Surrogate-model predictions

At the estimated r²SCAN+rVV10 level, monoclinic SrGa₄O₇(100) deposited on hexagonal molybdenum disulfide (0001) shows a separation work of 0.3 J m⁻². According to estimated r²SCAN+rVV10, cubic ytterbium(100) deposited on cubic zinc sulfide (100) (remark: this method failed a lab check: work of separation) has a separation work of 2.3 J m⁻². At the estimated r²SCAN+rVV10 level, Pm-3n W(100) on Immm K2PtS2(001) (remark: this method failed a lab check: work of separation) shows a separation work of 0.8 J m⁻². According to estimated r²SCAN+rVV10, tetragonal Ta₂Se(001) deposited on bcc potassium(110) has a separation work of 0.7 J m⁻². According to estimated r²SCAN+rVV10, P4/nmm SnO(001) on R-3m KLaO2(10-14) has a separation work of 0.4 J m⁻². According to estimated r²SCAN+rVV10, orthorhombic ScAlN₂(010) [wurtzite (10-10)] deposited on cubic rubidium hexachloroplatinate (100) has a separation work of 0.7 J m⁻². At the estimated r²SCAN+rVV10 level, orthorhombic silver metasilicate (010) deposited on cubic boron phosphide (110) shows a separation work of 1.8 J m⁻². At the estimated r²SCAN+rVV10 level, orthorhombic SrCaSn(001) deposited on hexagonal silicon nitride (101̄0) shows a separation work of 1.9 J m⁻². At the estimated r²SCAN+rVV10 level, fcc lead(110) deposited on indium monoselenide (0001) (P6₃/mmc) (remark: this method failed a lab check: work of separation) shows a separation work of 0.4 J m⁻². According to estimated r²SCAN+rVV10, anti-ThCr2Si2-type Gd₂BiO₂(103) deposited on trigonal Ag₂BaS₂(0001) (remark: this method failed a lab check: work of separation) has a separation work of 0.8 J m⁻². According to estimated r²SCAN+rVV10, cubic Laves phase ZrW₂(111) deposited on face-centered cubic silver(100) has a separation work of 3.2 J m⁻². According to estimated r²SCAN+rVV10, the nickel(001)/niobium pentoxide (111) interface (remark: this method failed a lab check: a work of adhesion's change between two substrates) has an ideal work of separation (W_sep) of 1.7 J m⁻². At the estimated r²SCAN+rVV10 level, tantalum nitride (112̄0) (P6̄2m) deposited on chalcopyrite silver aluminum telluride (110) (remark: this method failed a lab check: work of separation) shows a separation work of 0.9 J m⁻². According to estimated r²SCAN+rVV10, CrB-type nickel monoboride (110) deposited on trigonal neodymium oxysulfide (0001) (remark: this method failed a lab check: work of separation) has a separation work of 1.4 J m⁻². According to estimated r²SCAN+rVV10, R-3m KErS2(0001) on P-3m1 CaI2(0001) has a separation work of 0.2 J m⁻². At the estimated r²SCAN+rVV10 level, cubic rubidium hexachloroplatinate (100) deposited on ferroelectric orthorhombic hafnium oxide (100) shows a separation work of 0.3 J m⁻².